Al₄SnO₈ (P4₂nm) was studied in ML-DFT-HSE06, where its optical dielectric constant equals 3.1. Ta₈Zn₃Cu₂NiO₂₆ (P2/m) was studied in ML-r²SCAN+U and HSE06, where its optical dielectric constant equals 4.6. BiInSe₃ (Pnma) was studied in ML-DFT-r2SCAN, where its optical dielectric constant equals 11. CaTiZnO₄ (P1) was studied in ML-DFT-r2SCAN, where its r2SCAN-calculated ε_inf equals 4.0. Within ML-DFT-r2SCAN, HgCd4Ga2Te8 (P2) is found to have a r2SCAN-calculated ε_inf of 9. Within ML-DFT-HSE06, Sc₂Zn₂HgS₄O₂ (Cm) is found to have an optical dielectric constant of 5.8. K₃Y(PO₄)₂ (P2₁) was studied in ML-DFT-r2SCAN, where its optical dielectric constant equals 2.6. ordered Mg₀.₂₅Zn₀.₇₅O (I4̄) was studied in ML-DFT-HSE06, where its optical dielectric constant equals 3.5.